Estimated by a model fitted to DFT

- 4H-SiC, (K_C–Te_C) defect complex: ML-estimated hybrid DFT (HSE06) binding energy (positive if they attract) (K_C(0) + Te_C(+2) → K_C–Te_C(+2)) 1.02 eV
- ferroelectric orthorhombic HfO2, (Cu_Hf–V_O) defect complex: estimated hybrid DFT (HSE06) binding energy (positive if they attract) (Cu_Hf(-2) + v_O(+2) → Cu_Hf–v_O(0)) 2.02 eV